Estimates, from a fitted model

# ML-estimated thermal conductivity [W/(m K)]; ML-estimated modulus of elasticity [GPa]; ML-estimated mean atomic volume [Å³]; ML-estimated melting point [kelvin]; ML-estimated characteristic Debye temperature [K]
BaRu10S6O10 is 3.8 161 13.35 1511 383
lithium silver indium selenide Li0.94Ag0.06InSe2 is 3.1 39.6 25.5 1166 217
CaMgGeO4 is 3.7 128 13.04 1919 525
yttrium indium sulfide Y4In5S13 is 1.6 66 22.9 1386 269
Ce5Al2Sb6 (Pbam) is 1.4 78 30.4 1630 219
LaYbHoSi4BiO14 is 2.7 155 13.24 1902 445
CuZnBi intermetallic is 34 63 20.1 752 191
B2Yb2Lu2Si6O21 is 4.6 195 11.68 2014 530
Sc2C0.06Si1.94O7 (C2/m) is 7.6 218 11.49 1998 703
manganese cadmium sulfide MnCdS3 is 1.7 69 20.4 1199 281
vanadium telluride V2Te5 is 2.8 43.6 25.5 1038 174
SeF4 is 1.3 17.9 15.68 250 184
B0.06Ga1.94O3 (C2/m) is 8 210 10.55 1902 549
Na2SrP4S12 is 1.0 28.6 23.5 811 239
NiBi2 intermetallic is 18 56 23.3 821 158
strontium titanium tungsten oxide SrTiWO6 is 2.4 135 13.27 1814 403
Mg4GdB3O10 is 3.4 169 10.18 1706 619
TeHg2Se5 (Cc) is 0.46 31.3 27.7 689 140
Zr5P3S is 10 199 17.64 2390 401
SrDy4Ge5O17 is 2.4 136 13.67 1787 419
calcium gallium antimonide Ca5Ga2Sb6 is 1.4 62 28.9 1291 243
Gd0.75Y0.25Mg4B3O10 is 3.3 170 10.17 1738 635
Ho3AsO7 is 1.9 186 12.87 2100 428
lithium yttrium dysprosium sulfide LiY0.2Dy0.8S2 is 2.2 79 20.6 1762 315
Cu0.3Co0.45Ag0.2InTe2 is 1.6 44.9 29.7 959 180
GeC is 536 368 11.92 2030 741
V2CrCoPO10 is 2.6 130 11.90 1376 506
lithium yttrium erbium fluoride LiY0.97Er0.03F4 (I41/a) is 5.4 93 11.97 1098 426
SbNbO is 8 186 16.98 1645 361
SrGeS3 is 1.2 49.7 24.5 1207 270
K4NaPrSiS6 is 0.68 32.6 26.9 1168 237
BBrO is 4.6 20.4 21.0 446 199